Rough figures, taken from calculations and perturbed at random

* HfO2 [Pca21], Ti on Hf's site next to a vacancy of O: approximate HSE06 binding energy E_b for (Ti_Hf–V_O)⁻¹ formed from Ti_Hf⁻¹ + V_O⁰ (isolated defects minus complex) 0.41 eV
* 4H-SiC, magnesium–fluorine defect pair (Mg_Si–F_i): approximate HSE06 binding energy E_b for (Mg_Si–F_i)⁻¹ formed from Mg_Si⁻² + F_i⁺¹ (isolated defects minus complex) 2.05 eV